Estimates for ideal, clean interfaces

[estimated r2SCAN+rVV10] Pnma Nb₂C (011)/Cmcm YGe₃ (001) interface: work of separation = 2.6 J m⁻²
[estimated r2SCAN+rVV10] Im3̄m Na (110)/Cmmm Ta₅B₆ (010) interface: work of separation = 1.8 J m⁻²
[estimated r2SCAN+rVV10] Fd3̄m Ag₂MoO₄ (111)/Fm3̄m CaF₂ (111) interface: work of separation = 0.5 J m⁻²
[estimated r2SCAN+rVV10] Fm3̄m NaBr (100)/Fm3̄m RbF (100) interface: work of separation = 0.2 J m⁻²
[estimated r2SCAN+rVV10] CdF₂ (110) with a Be (0001) overlayer (remark: this method failed a lab check: a work of adhesion's change between two substrates): work of separation = 1.3 J m⁻²
[estimated r2SCAN+rVV10] P6̄m2 TaN (101̄0)/P6₃/mmc NiSb (101̄0) interface: work of separation = 0.7 J m⁻²
[estimated r2SCAN+rVV10] I4/mmm HfH₂ (112)/Pnma LaScO₃ (001) interface (remark: this method failed a lab check: work of separation): work of separation = 2.3 J m⁻²
[estimated r2SCAN+rVV10] Fm3̄m NbN (100)/I4/mcm Pt₃Ge (112) interface: work of separation = 2.4 J m⁻²
[estimated r2SCAN+rVV10] P4₂/mnm GeO₂ (100)/Fm3̄m K₂S (110) interface: work of separation = 0.6 J m⁻²
[estimated r2SCAN+rVV10] Pmmn TaNi₃ (100)/Pm3̄m FeNi₃ (111) interface: work of separation = 5.3 J m⁻²
[estimated r2SCAN+rVV10] C2/m NbSb₂ (201̄)/R3̄m LiPb (101̄1) interface: work of separation = 1.2 J m⁻²
[estimated r2SCAN+rVV10] Pm3̄m HoTl (110)/Pn3̄m SiC₂N₄ (110) interface (remark: this method failed a lab check: work of separation): work of separation = 1.2 J m⁻²
[estimated r2SCAN+rVV10] P4/mbm Hf3Si2(100) on Pm-3m RuAl(111): work of separation = 5.3 J m⁻²
[estimated r2SCAN+rVV10] P6/mmm YB₂ (101̄1)/Pm3̄m Na₃OCl (100) interface (remark: this method failed a lab check: work of separation): work of separation = 1.3 J m⁻²
[estimated r2SCAN+rVV10] I4₁md NbAs (001)/Pm3̄m Sr₃BiN (100) interface (remark: this method failed a lab check: work of separation): work of separation = 1.7 J m⁻²
[estimated r2SCAN+rVV10] R3m BaTiO3(11-20) on Pbcm CaNb2O4(100): work of separation = 1.1 J m⁻²
[estimated r2SCAN+rVV10] Fm3̄m NbN (100)/P6/mmm TaB₂ (0001) interface: work of separation = 3.2 J m⁻²
[estimated r2SCAN+rVV10] NbC (110) with a Cr (110) overlayer (remark: this method has passed no lab check, and failed one on pairs that react): work of separation = 4.4 J m⁻²
[estimated r2SCAN+rVV10] Pnma NiSi(001) on Fm-3m Co2MnGe(111): work of separation = 4.3 J m⁻²
[estimated r2SCAN+rVV10] Fm3̄m Al (110)/I4̄2d ZnSiAs₂ (110) interface (remark: this method failed a lab check: work of separation): work of separation = 1.2 J m⁻²
[estimated r2SCAN+rVV10] Pnma PtSi (101)/P6₃/mmc WB₂ (0001) interface: work of separation = 4.3 J m⁻²
[estimated r2SCAN+rVV10] I4/mcm Zr₂Si (101)/P6₃mc GaN (101̄0) interface (remark: this method failed a lab check: work of separation): work of separation = 2.7 J m⁻²
[estimated r2SCAN+rVV10] Pm3̄m Ni₃Si (110)/I4/mmm Ba₂ZrS₄ (101) interface (remark: this method failed a lab check: work of separation): work of separation = 1.4 J m⁻²
[estimated r2SCAN+rVV10] I4/mmm TiGa₃ (112)/Fm3̄m Rb₂S (110) interface (remark: this method failed a lab check: work of separation): work of separation = 0.8 J m⁻²
[estimated r2SCAN+rVV10] Fm3̄m PtIn₂ (111)/R32 Ni₃S₂ (011̄2) interface: work of separation = 2.1 J m⁻²
[estimated r2SCAN+rVV10] Fd3̄m Ti₂C (100)/P6/mmm VB₂ (101̄2) interface: work of separation = 5.1 J m⁻²
[estimated r2SCAN+rVV10] Fm-3m ThSe(100) on Fm-3m ScS(100): work of separation = 0.5 J m⁻²
[estimated r2SCAN+rVV10] F4̄3m AlP (110)/Pm3̄m KZnF₃ (100) interface: work of separation = 1.6 J m⁻²
[estimated r2SCAN+rVV10] Pm3̄m HoHg (100)/P3̄m1 MgI₂ (0001) interface (remark: this method failed a lab check: work of separation): work of separation = 0.5 J m⁻²
[estimated r2SCAN+rVV10] Fm-3m Ca(100) on Pa-3 FeS2(100) (remark: this method failed a lab check: work of separation): work of separation = 3.8 J m⁻²
[estimated r2SCAN+rVV10] Pbcn W2C(111) on P6/mmm LaZn5(11-21): work of separation = 3.4 J m⁻²
[estimated r2SCAN+rVV10] LaScO₃ (010) with a Ca (001) overlayer (remark: this method failed a lab check: a work of adhesion's change between two substrates): work of separation = 1.7 J m⁻²